Estimates, from a fitted model

Columns: ML-estimated melting point [kelvin]; ML-estimated bulk modulus [GPa]
vanadium pentachloride, 319 9.5
CoBr3, 503 14.9
SmMn11Nb, 1495 110
EuHgGeS4 (Ama2), 1166 41.8
Tl4GeTe3, 783 27.1
Eu2NiO4, 1904 149
I3Br7O7, 387 12.7
CdAs2F12, 443 19.1
SmN2, 1817 147
K2CdGe3As4, 929 32.4
ErGe0.45Sn1.55 (Cmcm), 1364 67
PdAs, 993 120
TiRu2, 1969 247
Ag3BrS4, 765 35.0
silane, 104 3.52
CaSe6, 679 21.4
Fe6Pb5 (#154), 1058 61
PdICl, 629 17.5
BCoO3, 1563 198
AuNiSi, 1156 162
Ca3AsH3, 1338 43.6
VPdSn, 1343 122
SiCuAu (#189), 964 134